These calculated values have been blurred a little, so none is exact.

Note that the approximate HSE06 with spin–orbit coupling E$_v$(In$_{0.9375}$Al$_{0.0625}$As) - E$_v$(In$_{0.625}$Ga$_{0.375}$As$_{0.4375}$Sb$_{0.5625}$) for the Al$_{0.0625}$In$_{0.9375}$As/In$_{0.625}$Ga$_{0.375}$As$_{0.4375}$Sb$_{0.5625}$ heterojunction on InAs(001) is -0.56 eV.
Property: E$_v$(In$_{0.6875}$Ga$_{0.3125}$P) - E$_v$(In$_{0.875}$Ga$_{0.125}$As$_{0.75}$P$_{0.25}$); system: the Ga$_{0.3125}$In$_{0.6875}$P/In$_{0.875}$Ga$_{0.125}$As$_{0.75}$P$_{0.25}$ heterojunction on InP(001); approximate HSE06 with spin–orbit coupling value: -0.51 eV.
Next is the AlAs/InP heterojunction on In$_{0.8125}$Al$_{0.1875}$P(001), where approximate HSE06 with spin–orbit coupling puts the E$_v$(AlAs) - E$_v$(InP) at about -0.06 eV.
The approximate HSE06 with spin–orbit coupling E$_v$(Hg$_{0.125}$Zn$_{0.875}$Se$_{0.5625}$Te$_{0.4375}$) - E$_v$(ZnSe$_{0.5}$Te$_{0.5}$) for Hg0.125Zn0.875Se0.5625Te0.4375/ZnSe0.5Te0.5 on InP(001) is 0.1 eV.
The approximate dielectric-dependent hybrid with spin–orbit coupling E$_v$(NaTa$_{0.5}$Nb$_{0.5}$O$_3$) - E$_v$(K$_{0.5}$Na$_{0.5}$NbO$_3$) for the NaNb$_{0.5}$Ta$_{0.5}$O$_3$/Na$_{0.5}$K$_{0.5}$NbO$_3$ heterojunction on SrTiO$_3$(001) is -0.2 eV.
For the E$_v$(In$_{0.625}$Al$_{0.375}$As$_{0.6875}$Sb$_{0.3125}$) - E$_v$(Al$_{0.4375}$Ga$_{0.5625}$Sb) of the In$_{0.625}$Al$_{0.375}$As$_{0.6875}$Sb$_{0.3125}$/Ga$_{0.5625}$Al$_{0.4375}$Sb heterojunction on InAs(001), approximate HSE06 with spin–orbit coupling yields about -0.24 eV.
Note that the approximate dielectric-dependent hybrid with spin–orbit coupling E$_v$(BaHf$_{0.25}$Sn$_{0.75}$O$_3$) - E$_v$(BaSnO$_3$) for the BaSn$_{0.75}$Hf$_{0.25}$O$_3$/BaSnO$_3$ heterojunction on BaHf$_{0.25}$Sn$_{0.75}$O$_3$(001) is -0.1 eV.
In the case of the Ga$_{0.75}$In$_{0.25}$N/In$_{0.1875}$Al$_{0.3125}$Ga$_{0.5}$N heterojunction on In$_{0.25}$Ga$_{0.75}$N(0001) (remark: this method failed a lab check: barrier for holes), the E$_v$(In$_{0.25}$Ga$_{0.75}$N) - E$_v$(In$_{0.1875}$Al$_{0.3125}$Ga$_{0.5}$N) from approximate HSE06 with spin–orbit coupling is about 0.25 eV.
The predicted E$_v$(Al$_{0.6875}$Ga$_{0.3125}$N) - E$_v$(Al$_{0.9375}$Ga$_{0.0625}$N) for the Ga$_{0.3125}$Al$_{0.6875}$N/Ga$_{0.0625}$Al$_{0.9375}$N heterojunction on AlN(0001) (remark: this method failed a lab check: barrier for holes), using approximate HSE06 with spin–orbit coupling, is 0.46 eV.
Turning to the YScO$_3$/BiY$_{0.5}$Ga$_{0.5}$O$_3$ heterojunction on YScO$_3$(001), the approximate dielectric-dependent hybrid with spin–orbit coupling E$_v$(YScO$_3$) - E$_v$(BiGa$_{0.5}$Y$_{0.5}$O$_3$) amounts to about -0.93 eV.
The approximate HSE06 with spin–orbit coupling number for the E$_v$(Hg$_{0.125}$Mg$_{0.875}$S) - E$_v$(Hg$_{0.375}$Zn$_{0.625}$S) of the Mg$_{0.875}$Hg$_{0.125}$S/Zn$_{0.625}$Hg$_{0.375}$S heterojunction on GaAs(110) is -0.71 eV.
The predicted E$_v$(Si$_{0.65625}$Ge$_{0.28125}$Sn$_{0.0625}$) - E$_v$(Si$_{0.5}$Ge$_{0.5}$) for the Si$_{0.65625}$Ge$_{0.28125}$Sn$_{0.0625}$/Ge$_{0.5}$Si$_{0.5}$ heterojunction on Ge(110), using approximate HSE06 with spin–orbit coupling, is -0.41 eV.
The approximate HSE06 with spin–orbit coupling number for the E$_v$(In$_{0.25}$Al$_{0.75}$N) - E$_v$(Al$_{0.3125}$Ga$_{0.6875}$N) of In0.25Al0.75N/Al0.3125Ga0.6875N on GaN(10−10) (remark: this method failed a lab check: barrier for holes) is about -0.1 eV.
For the Al$_{0.875}$Ga$_{0.125}$P$_{0.8125}$Sb$_{0.1875}$/Ga$_{0.5}$Al$_{0.5}$P heterojunction on GaP(001), the E$_v$(Al$_{0.875}$Ga$_{0.125}$P$_{0.8125}$Sb$_{0.1875}$) - E$_v$(Al$_{0.5}$Ga$_{0.5}$P) at the approximate HSE06 with spin–orbit coupling level of theory is about 0.60 eV.
The approximate HSE06 with spin–orbit coupling functional places the E$_v$(Al$_{0.8125}$Ga$_{0.1875}$As) - E$_v$(AlAs$_{0.4375}$P$_{0.5625}$) for Al0.8125Ga0.1875As/AlAs0.4375P0.5625 on GaAs(110) at about 0.36 eV.
